Estimated by a model fitted to DFT

| Crystal | Functional | Work of separation [J m-2] |
|---|---|---|
| P63/mmc Co(0001) on Pm-3m Cu3Au(110) | ML-predicted r2SCAN+rVV10 | 2.99 |